Properties predicted by machine learning for known or invented materials (not calculations)

formula & space group & system & theory & remark & result \\
\hline
Fm-3m Ag(100) on P2/c InNbO4(010) & - & - & ML-r2SCAN+rVV10 with HSE06 band edges & this method failed a lab check & φ$_{Bn}$ 1.50 eV \\
ZnS & P3m1 & Pd on S's site & ML-r2SCAN with HSE06 band edges & further charges may be stable & ε(-1/0) − E$_{v}$ 2.18 eV \\
Tl$_{2}$AcCeS$_{4}$ & P2/m & - & ML-r2SCAN+rVV10 & - & electron effective mass 9.4 m_e \\
CuGe$_{3}$BSb$_{3}$S$_{5}$ & P2$_{1}$3 & - & ML-r2SCAN+rVV10 & - & bulk modulus K 35.4 GPa \\
InAs/In0.1875Al0.3125Ga0.5P on InP(001) & - & - & ML-HSE06+SOC & this method failed a lab check & valence-band edge of InAs above that of In$_{0.1875}$Al$_{0.3125}$Ga$_{0.5}$P 0.43 eV \\
NbMnSb & F$\bar{4}$3m & (1 1 0) surface & ML-r²SCAN & - & work function Φ 4.13 eV \\
ordered Al$_{0.25}$Ga$_{1.75}$Ge & Imm2 & - & ML-HSE & - & predicted band gap 0.04 eV \\
GdTaO$_{4}$(001) on ZnGa$_{2}$Se$_{4}$(100) & - & - & ML-r2SCAN+rVV10 with HSE06 band edges & 4f levels left out & valence-band edge of GdTaO$_{4}$ above that of ZnGa$_{2}$Se$_{4}$ -2.15 eV \\
Rb$_{3}$Gd$_{4}$AlO$_{9}$ & C2/c & (0 1 0) surface & ML-r2SCAN+rVV10 & - & VBM depth below vacuum 3.19 eV \\
GaHF4 & R3c & - & ML-r2SCAN+rVV10 & - & effective hole mass 7.7 m_e \\
Zn$_{2}$HfO$_{4}$ & C2/m & absolute temperature 300 K & ML-r²SCAN & - & isotope-pure lattice thermal conductivity (LTC) 12.6 W/m·K \\
ThBrF$_{3}$ & Pnma & V$_{\mathrm{F}}$ center & ML-r2SCAN+rVV10 with HSE06 band edges & further charges may be stable & ε(0/+1) − E$_{v}$ 3.67 eV \\
Cd2SnGeSb4 & I-4 & - & ML-r²SCAN & - & average lattice thermal conductivity κ$_{L}$ at 300 K without isotope scattering (Boltzmann transport equation, r2SCAN) 5.2 W/m·K \\
CaAg$_{2}$Ga$_{5}$ & Immm & - & ML-r²SCAN & - & bulk modulus K 67 GPa \\
FeAu$_{4}$ & C2/m & (3 0 $\bar{1}$) surface & ML-r²SCAN & - & work function Φ 4.97 eV \\
Ca$_{2}$ZnN$_{2}$(001) on CsS(101), fit 2 & - & - & ML-r2SCAN+rVV10 with HSE06 band edges & - & valence-band edge of Ca$_{2}$ZnN$_{2}$ above that of CsS 1.74 eV \\